Surrogate-model predictions for known or invented materials (not first-principles results)

## monoclinic LuTaO<sub>4</sub> (010)/rhombohedral Ca<sub>2</sub>PI (10-11) heterostructure
ML-r2SCAN+rVV10 with HSE06 band edges results
band offset VBM(film) − VBM(substrate): -4.18 eV

## hexagonal CdSe (0001)A/tetragonal AlGaAs<sub>2</sub> (100) [zincblende (110)] heterostructure
ML-r2SCAN+rVV10 with HSE06 band edges results
band offset VBM(film) − VBM(substrate): -0.59 eV

## wurtz-stannite AgCd<sub>2</sub>GaS<sub>4</sub> (010)/orthorhombic Ba<sub>2</sub>ZnSb<sub>2</sub> (010) heterostructure
ML-r2SCAN+rVV10 with HSE06 band edges results
band offset VBM(film) − VBM(substrate): -1.70 eV

## tetragonal Ba<sub>2</sub>ZnN<sub>2</sub> (001)/tetragonal HgCdTe<sub>2</sub> (100) [zincblende (110)] heterostructure, lattice match 4
ML-r2SCAN+rVV10 with HSE06 band edges results
band offset VBM(film) − VBM(substrate): 0.54 eV